# Predictions of a model fitted to DFT for known or invented materials (not first-principles results)

ML-r2SCAN gives ScMgIn2 [Cmcm, orthorhombic] an incompressibility of 61 GPa.
ML-r2SCAN gives Te6Ni16As7 [Fm-3m, cubic] an incompressibility of 117 GPa.
ML-r2SCAN gives Y2ScAl3Si3 [I-43m, cubic] an incompressibility of 88 GPa.
ML-r2SCAN predicts that MoSc4Al [F-43m, cubic] has an incompressibility of 81 GPa.
ML-r2SCAN predicts that YIn2Mn9 [R-3m, rhombohedral] has an incompressibility of 63 GPa.
ML-r2SCAN+rVV10 gives La3SnP2 [Pmmn, orthorhombic] an incompressibility of 63 GPa.
ML-r2SCAN gives YFeRu2Os2Sn2 [P-4m2, tetragonal] an incompressibility of 193 GPa.
ML-r2SCAN gives TaRhPtZn [F-43m, cubic] an incompressibility of 231 GPa.
ML-r2SCAN gives Ba2Sr2ScPt4O12 [P-1, triclinic] an incompressibility of 125 GPa.
ML-r2SCAN gives Ti3Ir2In [P4/mmm] an incompressibility of 166 GPa.
ML-r2SCAN gives NaAl(CO3)2 [R-3] an incompressibility of 82 GPa.
ML-r2SCAN predicts that Hf2SiO6 [P42/n, tetragonal] has an incompressibility of 230 GPa.